Surrogate-model predictions

According to ML-predicted DFT-r2SCAN, migration of the Y(Ir)–V(Ir) pair in iridium (Ir) has a migration barrier of 2.76 eV.
According to ML-DFT-HSE06, O-site Cl adjacent to Zn-site Nb in zinc oxide (ZnO) (remark: shallow levels aren't counted) has a (3+/4+) CTL above the VBM of 1.17 eV.
According to ML-DFT-HSE06, diffusion of interstitial Ta in aluminum nitride (AlN) (q=+1) has a migration barrier of 1.79 eV.
At the ML-DFT-r2SCAN level, diffusion of interstitial Sb in α-quartz silica (No. 154) (q=+1) shows a migration barrier of 0.63 eV.
At the ML-estimated DFT-HSE06 level, Zn-site Ga adjacent to a C interstitial in sphalerite (zinc sulfide) (remark: shallow levels aren't counted) shows a (2+/3+) CTL above the VBM of 0.33 eV.
According to surrogate DFT-HSE06, C on O's site next to C on O's site in wurtzite BeO (P63mc) (remark: shallow levels aren't counted) has a (4−/2−) CTL above the VBM of 6.31 eV.
At the estimated DFT-HSE06 level, Al-site Zr adjacent to a N interstitial in alpha-alumina shows a complex binding energy for E_F at the VBM (positive means attraction) of -0.91 eV.
At the ML-predicted DFT-r2SCAN level, diffusion of interstitial F in tetragonal strontium titanate (No. 140) (q=+1) shows a migration barrier of 1.84 eV.
According to ML-estimated DFT-r2SCAN, diffusion of interstitial Mn in α-quartz germanium dioxide (No. 152) (q=+1) has a migration barrier of 0.36 eV.
According to ML-estimated DFT-HSE06, Zr-site Sr adjacent to Zr-site Ti in monoclinic ordered Hf₀.₅Zr₀.₅O₂ (No. 7) (compositionally ordered alloy) (remark: shallow levels aren't counted) has a (4−/3−) CTL above the VBM of 5.49 eV.
At the ML-estimated DFT-HSE06 level, Al-site Ga adjacent to Al-site Sn in rhombohedral perovskite lanthanum aluminate shows a complex binding energy for neutral pair from neutral constituents (positive means attraction) of 0.01 eV.
According to ML-estimated DFT-HSE06, a substitutional Si atom adjacent to a Mn interstitial in cubic carbon (C) (No. 227) has a complex binding energy for (Si(C)-Mnᵢ)⁺ from Si(C)⁰ + Mnᵢ⁺ (positive means attraction) of 0.47 eV.
At the estimated DFT-HSE06 level, Ga-site Re adjacent to interstitial O in β-gallium oxide shows a complex binding energy for (Re(Ga)-Oᵢ)⁻ from Re(Ga)⁺ + Oᵢ²⁻ (positive means attraction) of 1.65 eV.
At the ML-predicted DFT-HSE06 level, C on Si's site next to interstitial Fe in 3C-SiC (F-43m) shows a complex binding energy for (C(Si)-Feᵢ)³⁺ from C(Si)⁰ + Feᵢ³⁺ (positive means attraction) of 1.91 eV.
According to ML-predicted DFT-HSE06, diffusion of interstitial B in cuprite cuprous oxide (No. 224) (q=+1) has a migration barrier of 1.16 eV.
According to ML-DFT-HSE06, Si-site Hf adjacent to Si-site Ni in sinoite (disilicon dinitride oxide) has a complex binding energy for (Hf(Si)-Ni(Si))⁰ from Hf(Si)⁰ + Ni(Si)⁰ (positive means attraction) of 0.4 eV.